Zr2Ta4C3As3 (space group #15), (110)-oriented surface; ML-r2SCAN; WF: 4.02 eV
AlHf23C23N (space group #156); ML-r2SCAN; enthalpy of formation: -1.03 eV per atom
Ba21Sr7Mg8N24 (space group #14); ML-r2SCAN+U; bulk modulus K: 54 GPa
cubic CaSe (100) contacted by cubic LaRu2 (100); ML-r2SCAN+rVV10 with HSE06 band edges (remark: this method failed a lab check); n-SBH: 0.69 eV
SrAl2O4 (space group P21/c); ML-r2SCAN; isotopically pure average lattice thermal conductivity at 300 K (r2SCAN, BTE): 2.27 W/m-K
In2SiSeS2 (space group #12), (20-1)-oriented surface, from the bulk band edges; ML-r2SCAN; VBM depth below vacuum: 4.78 eV
Ta2Nb2Co4H (space group #164); ML-r2SCAN; elastic shear modulus: 79 GPa
AgAlSeS (space group #33), Be-on-Al substitution (Be_Al); an ML model of the study of a defect (r2SCAN+rVV10, against HSE06's band edges, with one trapped carrier's self-interaction removed) (remark: further charges may be stable); mid-gap defect formation energy in the most favourable chemical-potential limit: 0.28 eV
Ac2H2SePo (space group #164); ML-r2SCAN; estimated band gap: 2.12 eV
Sc2Hf3ZrN6 (space group C2/m), (131) surface; ML-r2SCAN; WF: 1.94 eV
NiNbO3 (space group P-1); ML-r2SCAN+rVV10; enthalpy of formation: -2.21 eV per atom
HfTiNb2FeAu6 (space group #10); ML-r2SCAN; plasma frequency ωp: 3.72 eV
Pd5InSi (space group #123), In/Pd site exchange, charge: 0; ML-r2SCAN; formation energy of a close antisite pair: 1.69 eV
Al4Si10CN16 (space group P3), temperature: 300; ML-r2SCAN; isotopically pure average lattice thermal conductivity at 300 K (r2SCAN, BTE): 135 W/m-K
a-HfO2 covered by FeMo; ML-r2SCAN (remark: a learned potential made the glass; this method failed a lab check); gate electrode EWF: 3.96 eV
CoAl (110)/TiO2 (110) (rutile structure) interface; ML-r2SCAN+rVV10 (remark: this method failed a lab check); work of separation: 1.44 J/m2
a-Se-As-Ga (40 at.% As and 17 at.% Ga, balance Se); ML-HSE06 (remark: a learned potential made the glass); estimated band gap (tail states excluded): 1.97 eV
AsPO5 (space group P212121); ML-HSE06; static εr: 7.5
GdSc3O6 (space group #176), P-on-Gd substitution (P_Gd); ML-HSE06 (remark: further charges may be stable); transition level ε(0/-1) measured from the VBM: 4.66 eV
InGaSn4Te2Se11 (space group P-1); ML-r2SCAN; enthalpy of formation: -0.41 eV per atom
SnSi3 (space group Cmcm); ML-r2SCAN; estimated band gap: 0.00 eV
a-S-As-Te (40 at.% As and 9 at.% Te, balance S); ML-r2SCAN+rVV10 (remark: a learned potential made the glass); formation energy E_f: -0.03 eV per atom
amorphous Al43La40Hf17 oxide; ML-r2SCAN+rVV10 (remark: a learned potential made the glass); Young's modulus E: 104 GPa
HoMgSc (space group P-62m), (10-10) surface; ML-r2SCAN; surface formation energy: 1.13 J/m2
LaMg4SnP2 (space group P4/nmm), neutral Mg vacancy, Mg-rich; ML-r2SCAN; formation enthalpy: 0.68 eV
Fe3NiB3PS4 (space group #14); ML-r2SCAN; plasma frequency ωp: 1.17 eV
Na3AsTe3 (space group #198), Lu-on-Na substitution (Lu_Na); ML-HSE06 (remark: further charges may be stable); transition level ε(0/-1) measured from the VBM: 1.70 eV
amorphous SiO2/HfO2 with an oxide layer of 75% Pm and 25% Rb; ML-r2SCAN (remark: a learned potential made the glass; this method failed a lab check; the HfO2 is largely crystalline); gate threshold voltage shift: -0.931 V
BaHf0.5Ti0.5O3/LaScO3 on PbZr0.5Ti0.5O3(001); an ML model of a dielectric-dependent hybrid+SOC (remark: this method failed a lab check); CBM of the second layer relative to the first layer: 1.98 eV
NaHf2N3 (space group #63), (001)-oriented surface; ML-r2SCAN; VBM depth below vacuum: 4.29 eV
a-As-Te-Si (37 at.% Te and 22 at.% Si, balance As); ML-HSE06 (remark: a learned potential made the glass); estimated band gap (tail states excluded): 1.63 eV
TlNaTe (space group Pnma), (100) surface; ML-r2SCAN; VBM depth below vacuum: 3.99 eV